Machine-learning estimates, not calculations

When the interstitial Ag atom in the 0 charge state in C in Fd-3m (diamond-cubic) is calculated with ML-HSE06, the long-range migration barrier is 1.91 eV.

We ran ML-HSE06 on the Lu_Ce substitutional defect in the first coordination shell of Sb on the Ce sublattice in ceria (CeO2) (remark: shallow levels aren't counted) and found that its (+2/+1) level measured from the valence band maximum is 0.65 eV.